According to ML-r2SCAN meta-GGA, the ZrSi/AlGaN2(0001) metal-semiconductor junction has an interface energy per unit area of 0.87 J m⁻².
According to ML-r2SCAN meta-GGA, cubic Al2O12Si3Sr3 (110) (space group Ia-3d, cubic) has a VBM depth below vacuum of 5.40 eV.
At the ML-r2SCAN+rVV10 level, Cmc21 MoP2(010) on R-3m Ba3V2O8(01-12) (remark: this method failed a lab check) shows an interfacial work of separation of 0.68 J m⁻².
At the ML-r2SCAN meta-GGA level, rhombohedral Fe3Sb12Zn (10-11) (space group R-3, rhombohedral) shows an electron work function of 4.59 eV.
At the ML-r2SCAN meta-GGA level, orthorhombic LiS3ScSr (space group Cmcm, orthorhombic) shows a formation energy from the elements of -2.13 eV atom⁻¹.
According to ML-r2SCAN+rVV10, glassy Ge0.29Si0.66S0.05 (remark: a learned potential made the glass) has a formation energy per atom (E_form) of 0.14 eV atom⁻¹.
At the ML-r2SCAN meta-GGA level, MgCu2-type Ni2Y shows a formation energy from the elements of -0.36 eV atom⁻¹.
At the ML-r2SCAN+rVV10 with HSE06 band edges level, interstitial Te in BeZnTe2 (space group Cm) (remark: further charges may be stable) shows a (+/0) thermodynamic transition level above the valence band edge of 0.27 eV.
At the ML-DFT (PBEsol) level, tetragonal NbS4W3 (space group I4/mmm, tetragonal) shows a formation energy from the elements of -0.45 eV atom⁻¹.
According to ML-r2SCAN+rVV10, Fm-3m SrO(100) on Pm-3m CuAu3(111) (remark: this method failed a lab check) has an interfacial work of separation of 0.93 J m⁻².
According to ML-r2SCAN meta-GGA, CdMnTeO (space group P3m1) has a bulk elastic modulus of 61 GPa.
At the ML-r2SCAN, quasi-harmonic to first order level, rhombohedral BrF6Rb (space group R-3m, rhombohedral) shows a r2SCAN-calculated average linear thermal expansivity at T = 300 K of 34.0 ×10⁻⁶ K⁻¹.
At the ML-r2SCAN+rVV10 level, C4H6N2OS (space group P212121) shows a hole effective mass of 6.1 m_e.
According to ML-r2SCAN meta-GGA, trigonal F6Rb2W (space group P-3m1, trigonal) has a me* of 21.7 m_e.
At the ML-r2SCAN meta-GGA level, ZrMoO4 (space group P-1) shows a bulk elastic modulus of 219 GPa.
According to ML-r2SCAN meta-GGA, orthorhombic Ba2Ca4La3O18Ta3 (space group Imm2, orthorhombic) has a predicted band gap of 3.88 eV.